Machine-learning estimates, not calculations

Crystal & Method & Remark & Result \\
\hline
CsCl-type TiTc(100)/tetragonal Zr$_{9}$S$_{2}$(001) interface & ML-estimated r²SCAN+rVV10 & - & interface separation energy 5.49 J m-2 \\
P4/mmm NbIr(101) on P63/mmc Nb2AlC(10-10) & ML-estimated r²SCAN+rVV10 & - & interface separation energy 2.98 J m-2 \\
B32 LiGa(110)/hexagonal Co(0001) interface & ML-estimated r²SCAN+rVV10 & - & interface separation energy 2.89 J m-2 \\
Pm-3m FeNi3(111) on Fd-3m Fe3O4(100) & ML-estimated r²SCAN+rVV10 & - & interface separation energy 2.11 J m-2 \\
tetragonal MnGa(001)/hexagonal SrAg$_{5}$(0001) interface & ML-estimated r²SCAN+rVV10 & - & interface separation energy 2.36 J m-2 \\
cubic HoTl(111)/cubic YSb(100) interface & ML-estimated r²SCAN+rVV10 & - & interface separation energy 1.3 J m-2 \\
tetragonal NbTe$_{4}$(110)/tetragonal Ba$_{2}$PbO$_{4}$(110) interface & ML-estimated r²SCAN+rVV10 & this method failed a lab check: work of separation & interface separation energy 0.45 J m-2 \\
Zn(0001) on CaTiO3(001) (orthorhombic perovskite structure) & ML-estimated r²SCAN+rVV10 & this method failed a lab check: a work of adhesion's change between two substrates & work of interfacial separation per unit area 0.63 J m-2 \\
hexagonal Zr(10$\bar{1}$1)/hexagonal ZnO(0001)A interface & ML-estimated r²SCAN+rVV10 & this method failed a lab check: work of separation & interface separation energy 3.86 J m-2 \\
Fm-3m Au(111) on Pna21 ZnCl2(110) & ML-estimated r²SCAN+rVV10 & this method failed a lab check: work of separation & interface separation energy 0.49 J m-2 \\
P-3m1 PtSe2(0001) on I4/mmm Ca4Bi2O(001) & ML-estimated r²SCAN+rVV10 & this method failed a lab check: work of separation & interface separation energy 0.66 J m-2 \\
Fd-3m CoAl2O4(111) on Fm-3m K2PdCl6(111) & ML-estimated r²SCAN+rVV10 & - & interface separation energy 0.53 J m-2 \\
hexagonal Re(0001)/MgCu2-type YPt$_{2}$(111) interface & ML-estimated r²SCAN+rVV10 & - & interface separation energy 4.21 J m-2 \\
Fm-3m Ag(111) on Pnma Ni2Si(001) & ML-estimated r²SCAN+rVV10 & - & interface separation energy 2.44 J m-2 \\
cubic TaN(100)/orthorhombic Hf$_{3}$AlN(001) interface & ML-estimated r²SCAN+rVV10 & - & interface separation energy 3.27 J m-2 \\
cubic RuAl(110)/cubic V$_{3}$Si(110) interface & ML-estimated r²SCAN+rVV10 & - & interface separation energy 4.63 J m-2 \\
body-centered cubic Li(100)/FeB-type ZrGe(010) interface & ML-estimated r²SCAN+rVV10 & - & interface separation energy 1.79 J m-2 \\
Pm-3m LuMg(111) on Fm-3m SrF2(111) & ML-estimated r²SCAN+rVV10 & this method failed a lab check: work of separation & interface separation energy 0.79 J m-2 \\
cubic Mo$_{3}$Ga(100)/cubic PbF$_{2}$(111) interface & ML-estimated r²SCAN+rVV10 & this method failed a lab check: work of separation & interface separation energy 1.07 J m-2 \\
rhombohedral PdCoO$_{2}$(01$\bar{1}$5)/trigonal Ti$_{2}$O(01$\bar{1}$1) interface & ML-estimated r²SCAN+rVV10 & - & interface separation energy 4.11 J m-2 \\
monoclinic Pt$_{5}$Se$_{4}$(001)/half-Heusler TmNiSb(100) interface & ML-estimated r²SCAN+rVV10 & this method failed a lab check: work of separation & interface separation energy 1.92 J m-2 \\
Pm-3n Mo3Si(110) on P-6m2 LiPd(10-11) & ML-estimated r²SCAN+rVV10 & - & interface separation energy 2.96 J m-2 \\
Tl(0001) on Ta-terminated TaN(10$\bar{1}$1) (tungsten carbide type) & ML-estimated r²SCAN+rVV10 & this method has passed no lab check, and failed one on pairs that react & work of interfacial separation per unit area 2.11 J m-2 \\
tetragonal NbAs(101)/cubic SrZrO$_{3}$(110) interface & ML-estimated r²SCAN+rVV10 & this method failed a lab check: work of separation & interface separation energy 2 J m-2 \\